Estimated by a model fitted to DFT

Formula, Space group, System, Theory, Remark, Result
c-silicon, -, substitutional silver complexed with the vanadium interstitial, ML-HSE06, shallow levels aren't counted, transition level above valence band (0/-1) 0.92 eV
cubic scandium oxide (Sc₂O₃), No. 206, "Taᵢ migration, bixbyite, +3 charge state", estimated r2SCAN, -, migration barrier 2.32 eV
HfZrO4, Pc, "Br on O's site next to Ti on Hf's site, an ordered alloy", ML-estimated HSE06, shallow levels aren't counted, transition level above valence band (+1/0) 3.48 eV
4H-SiC, P63mc, Ti on Si's site next to interstitial Ni, surrogate HSE06, -, binding energy (positive if they attract) (Ti_Si(0) + Ni_i(0) → Ti_Si–Ni_i(0)) 0.55 eV